A fitted model's guesses for known or invented materials:

ML-DFT (r2SCAN) run on Cr (space group Im-3m), dilute Y solute finished: ΔH_sol (elemental solute reference) = 3.2 eV
ML-DFT (r2SCAN) run on Ag2HfO3 (space group P63) finished: ΔEf = -1.9 eV atom⁻¹
ML-r2SCAN+rVV10 run on amorphous Co0.09P0.66N0.19H0.06 (2.468 g/cc) (remark: a learned potential made the glass) finished: E_form = -0.2 eV atom⁻¹
ML-r2SCAN+rVV10 run on C18H24B4O8S2 (space group P-1) finished: hole mass = 6 m_0
ML-r2SCAN with HSE06 band edges run on Sr2InTaO6 (strontium indium tantalum oxide) (space group C2221), O vacancy (remark: further charges may be stable) finished: (1+/0) thermodynamic transition level above the valence band edge = 3.2 eV
ML-r2SCAN, averaged at 300 K, over all directions run on ordered WSe1.25S0.75 (space group R3m) finished: average hole effective mass = 0.9 m_0
ML-DFT (r2SCAN) run on Ag2Cr3TaS8 (silver chromium tantalum sulfide) (space group Pmna) finished: electron band mass = 0.7 m_0
ML-r2SCAN+rVV10 run on Ba2TlCl7 (barium thallium chloride) (space group C2/m), at T = 300 K finished: isotopically pure κph = 0.6 W m-1 K-1
ML-G0W0 with spin-orbit coupling run on C4H10ClNO (space group P-1) finished: predicted bandgap energy = 8.7 eV
ML-hybrid DFT (HSE06) run on C10H10O2S2 (space group P21), N on O's site (remark: further charges may be stable) finished: (1+/0) thermodynamic transition level above the valence band edge = 0.1 eV
ML-HSE06 + spin-orbit coupling run on In0.5Al0.5As0.125P0.875/AlP heterostructure, strained to GaAs0.1875P0.8125 (001) (remark: this method failed a lab check) finished: band offset VBM(In0.5Al0.5As0.125P0.875) − VBM(AlP) = 0.6 eV
ML-DFT (r2SCAN) run on Ba2Ru2O7 (barium ruthenium oxide) (space group Ima2) finished: bulk elastic modulus = 128 GPa
ML-r2SCAN, quasi-harmonic to first order run on Ti5CN4 (space group R-3m) finished: direction-averaged linear expansion coefficient αL(300 K) computed with the r2SCAN functional = 7 ppm/°C
ML-DFT (r2SCAN) run on BiIr2Te3 (bismuth iridium telluride) (space group P21) finished: bulk elastic modulus = 120 GPa
ML-DFT (r2SCAN) run on Sr3MoN4 (strontium molybdenum nitride) (space group C2/c) finished: isotropic average of the lattice thermal conductivity tensor at room temperature without isotopic disorder (phonon Boltzmann equation, r2SCAN meta-GGA) = 1.8 W m-1 K-1
ML-r2SCAN+rVV10 run on amorphous Ti0.45Co0.39Si0.11N0.05 (2.921 g/cc) (remark: a learned potential made the glass) finished: E_form = -0.2 eV atom⁻¹
ML-hybrid DFT (HSE06) run on BiGaHf2Ti4O16 (space group P-1) finished: predicted bandgap energy = 3.2 eV
an ML model of a dielectric-dependent hybrid + spin-orbit coupling run on BaSnO3/PbHfO3 heterostructure, strained to Ca0.5Pb0.5Hf0.25Sn0.75O3 (001) (remark: this method failed a lab check) finished: band offset CBM(PbHfO3) − CBM(BaSnO3) = 1.4 eV
ML-r2SCAN+rVV10 run on Ba4Sn2Au19 intermetallic (space group R-3m) finished: ΔEf = -0.4 eV atom⁻¹
ML-DFT (r2SCAN) run on amorphous Si0.48Y0.37La0.15O1.74 (remark: a learned potential made the glass) finished: static k value = 12
an ML model of a dielectric-dependent hybrid + spin-orbit coupling run on La0.5Bi0.5Sc0.5In0.5O3/KNbO3 heterostructure, strained to SrHf0.25Ti0.75O3 (001) (remark: this method failed a lab check) finished: band offset CBM(KNbO3) − CBM(La0.5Bi0.5Sc0.5In0.5O3) = -1.9 eV
ML-DFT (r2SCAN) run on SrAg4Al6 intermetallic (space group P-6m2) finished: ΔEf = -0.1 eV atom⁻¹
ML-DD-RSH-CAM with spin-orbit coupling run on Ga15B5As12S12 (space group Pna21) finished: predicted bandgap energy = 2.1 eV
ML-r2SCAN+rVV10 run on Fm-3m RbCl(110) on P-3m1 SnS2(0001) (remark: this method failed a lab check) finished: interfacial work of separation = 0.2 J/m^2
ML-DFT (r2SCAN) run on a-Al2O3–largely disordered TiSc interface, interfacial oxygen 7 nm⁻² (remark: a learned potential made the glass; this method failed a lab check) finished: eWF = 3.2 eV
ML-DFT-PBEsol run on FeCo3Ni12Ge8 (space group P-1) finished: bulk elastic modulus = 197 GPa
ML-HSE06 + spin-orbit coupling run on HgMgSe (Hg content 31.25%)/InAlAs (In content 56.25%) heterostructure, strained to GaSb (001) (remark: this method failed a lab check) finished: band offset CBM(In0.5625Al0.4375As) − CBM(Hg0.3125Mg0.6875Se) = 0.0 eV
ML-DFT (r2SCAN) run on SrIrO4 (strontium iridium oxide) (space group Cmc21) finished: αV/3 at room temperature = 8 ppm/°C
ML-DD-r2SCANH with spin-orbit coupling run on LiYTi2O6 (lithium yttrium titanium oxide) (space group C2/m) finished: predicted bandgap energy = 5.8 eV
ML-r2SCAN+rVV10 with HSE06 band edges run on monoclinic Nb2O5(111)/tetragonal MgF2(101) heterojunction finished: band offset VBM(Nb2O5) − VBM(MgF2) = 2.3 eV
ML-r2SCAN with HSE06 band edges run on MoPt2Si3 on GaN(10-10) (remark: this method failed a lab check) finished: φBn = 0.8 eV
ML-DFT (r2SCAN) run on Mg3CrBe4 intermetallic (space group Fmmm) finished: plasma frequency = 4.1 eV